Estimated by a model fitted to DFT

## CuAl₂ (110)/Ta₂Se (001) junction
estimated r2SCAN+rVV10 results
work per unit area to separate the interface into two free surfaces: 0.7 J m-2